# Properties predicted by machine learning for known or invented materials

Formula  Space group  System  Method  Result
CaSbO3  No. 62  -  ML-r2SCAN  minimum plasma energy ħω_p 2.12 eV
SrGa  No. 166  -  ML-r²SCAN+rVV10  mean sound speed 2.11 km/s
Ca3Ni2O5  No. 18  -  ML-r²SCAN+U+rVV10  net magnetization 0.001 Bohr magnetons per atom
Ca2Y3MoP3O16  P-1  at 300 K  ML-r²SCAN+U  median relaxation time of heat-carrying phonons 4.6 ps